Machine-learning estimates, not calculations

{"formula": "α-Al₂O₃", "sg": "R3̄c", "case": "oxygen-site sulfur complexed with aluminum-site titanium", "xc": "ML-HSE06", "remark": "shallow levels aren't counted", "(3+/+) defect level above the top of the valence band [eV]": 1.17}
{"formula": "α-quartz SiO₂", "case": "silicon-site tin complexed with a potassium interstitial", "xc": "surrogate HSE06", "binding energy (positive means attraction) for (Sn_Si–Kᵢ)• from Sn_Si× + Kᵢ• [eV]": 0.22}
{"formula": "InGaZnO₄", "sg": "P2/m", "case": "gallium-site arsenic complexed with zinc-site niobium, an ordered alloy", "xc": "ML-HSE06", "binding energy (positive means attraction) for (As_Ga–Nb_Zn)•••• from As_Ga•• + Nb_Zn•• [eV]": -1.06}
{"formula": "CuAu-I ordered InGaAs₂", "sg": "P4̄m2", "case": "arsenic-site fluorine complexed with a manganese interstitial, an ordered alloy", "xc": "surrogate HSE06", "remark": "shallow levels aren't counted", "(2+/+) defect level above the top of the valence band [eV]": 0.22}
{"formula": "beta-Si₃N₄", "case": "silicon-site boron complexed with silicon-site calcium", "xc": "ML-predicted HSE06", "remark": "shallow levels aren't counted", "(2−/3−) defect level above the top of the valence band [eV]": 2.99}
{"formula": "rhombohedral perovskite LaAlO₃", "case": "lanthanum-site beryllium complexed with lanthanum-site calcium", "xc": "surrogate HSE06", "binding energy (positive means attraction) for (Be_La–Ca_La)• from Be_La•• + Ca_La′ [eV]": 0.6}
{"formula": "ferroelectric orthorhombic HfO₂", "case": "hafnium-site boron complexed with a copper interstitial", "xc": "ML-estimated HSE06", "remark": "shallow levels aren't counted", "(2−/3−) defect level above the top of the valence band [eV]": 5.57}
{"formula": "4H-SiC", "sg": "P63mc", "case": "S on C's site next to S on C's site", "xc": "surrogate HSE06", "remark": "shallow levels aren't counted", "(2+/+) defect level above the top of the valence band [eV]": 2.72}
{"formula": "Si₂N₂O", "sg": "Cmc2₁", "case": "oxygen-site fluorine complexed with silicon-site germanium", "xc": "ML-predicted HSE06", "binding energy (positive means attraction) for (F_O–Ge_Si)• from F_O• + Ge_Si× [eV]": 0.24}
{"formula": "diamond cubic Si", "sg": "Fd-3m", "case": "Ni on Si's site next to O on Si's site", "xc": "ML-HSE06", "binding energy (positive means attraction) for (Ni_Si–O_Si)• from Ni_Si× + O_Si• [eV]": 1.8}
{"formula": "wurtzite GaN", "sg": "P63mc", "case": "As on N's site next to F on N's site", "xc": "ML-predicted HSE06", "binding energy (positive means attraction) for (As_N–F_N)•• from As_N× + F_N•• [eV]": 0.21}
{"formula": "beta-Ga₂O₃", "sg": "C2/m", "case": "oxygen-site carbon complexed with gallium-site molybdenum", "xc": "ML-estimated HSE06", "binding energy (positive means attraction) for (C_O–Mo_Ga)′ from C_O′ + Mo_Ga× [eV]": 1.1}
{"formula": "ZnTe", "case": "germanium diffusing interstitially, charge state +1", "xc": "ML-predicted r²SCAN", "migration barrier [eV]": 0.49}
{"formula": "In₂O₃", "sg": "Ia3̄", "case": "diffusion of the Sr_In-v_In complex, bixbyite, charge state -4", "xc": "ML-estimated r²SCAN", "migration barrier [eV]": 2.26}
{"formula": "baddeleyite (ZrO₂)", "case": "missing zirconium atom complexed with a nickel interstitial", "xc": "estimated HSE06", "binding energy (positive means attraction) for (v_Zr–Niᵢ)′′′′ from v_Zr′′′′ + Niᵢ× [eV]": 1.8}
{"formula": "2H-MoS2", "sg": "P63/mmc", "case": "Cl on S's site next to interstitial O", "xc": "ML-predicted HSE06", "remark": "shallow levels aren't counted", "(+/0) defect level above the top of the valence band [eV]": 0.92}